Furthermore, Sr3Bi8Ir4 exhibits an ML-estimated highest zone-center phonon frequency of 180 cm^-1.
Under ambient conditions, BaPH3O4 has an ML-estimated highest zone-centre phonon frequency of 2379 cm⁻¹.
Typical value at room temperature, ML-estimated highest phonon frequency of Ba0.6Sr1.4Fe0.47Ni0.5Te0.94O6: 730 cm-1
Bi0.87Sr0.13GaN3 -> ML-estimated highest optical phonon frequency: 895 wavenumbers
As a reference point, Ge3O4 has an ML-estimated maximum zone-centre phonon frequency of 769 wavenumbers.
ML-estimated highest zone-centre phonon frequency (Cs12In3As7): 24.4 meV
At 300 K, Sn2CoMoS6 has an ML-estimated highest zone-centre phonon frequency of 408 cm⁻¹.